Rough figures, taken from calculations and perturbed at random

monoclinic HfO2, nearest-neighbor pair of Sr in place of one Hf atom and a N_O substitution by approximate HSE06 -> pair binding energy (N_O(-1) + Sr_Hf(-2) → N_O–Sr_Hf(-3)) -0.88 eV